Machine-learning estimates, not calculations

θ-aluminum oxide (No. 12), Hf_Al–N_i complex
functional: ML-HSE06
remark: shallow levels aren't counted
charge-state transition level (2+/1+) under the CBM: 5.14 eV

zinc-blende ZnSe (F-43m), Y on Zn's site next to a vacancy of Se
functional: ML-estimated HSE06
remark: shallow levels aren't counted
charge-state transition level (3+/1+) referenced to the VBM: 0.83 eV

cassiterite (stannic oxide), Al_Sn–La_Sn complex
functional: estimated HSE06
remark: shallow levels aren't counted
charge-state transition level (1+/0) referenced to the VBM: 0.47 eV

β-gallium(III) oxide, B_Ga–Y_Ga complex
functional: ML-estimated HSE06
association energy (isolated defects minus complex) for (B_Ga–Y_Ga)[1+] from B_Ga[1+] + Y_Ga[0]: 0.45 eV